Estimates, from a fitted model

ML-estimated bandgap [eV]:
K2Ga2SnO6 | 3.98
NaSbN0.03O2.97 (space group Pnma) | 3.61
Cs4CoSn3I12 (space group Pnma) | 1.48
Bi2Se2O9 | 3.50
Rb2Li0.85Na0.15LuCl6 (space group Fm-3m) | 7.49
Pb0.89Sr0.11Se | 0.46
K3LaAs0.8P1.2O8 | 6.09
SbS0.99BrSe0.01 | 2.15
Ca9Sm3Mo2As3O15 | 1.29
Ag2SiPbS4 | 2.03
GaAgSn2Se6 | 1.63
LaTmSe3 | 1.53
Zn0.969Co0.031O | 3.34
BaAg0.5Cu1.5SnS4 | 1.95
LiBi9CaO15 | 3.07
RbV3Ti2O12 | 2.26